CaZn2CrN4 (I-4) was studied in ML-HSE06, where its estimated bandgap energy equals 2.02 eV.
Within ML-r2SCAN, amorphous Si56Sr44 oxynitride with 40% N (remark: a learned potential made the glass) is found to have a form. energy of -2.35 eV/atom.
Within ML-r2SCAN, tetragonal CaNbAl (P4/nmm, tetragonal) is found to have a modulus of rigidity of 27.4 GPa.
monoclinic Cs8Li4Y9Bi3O24 (C2/c, monoclinic) was studied in ML-r2SCAN, where its estimated bandgap energy equals 2.80 eV.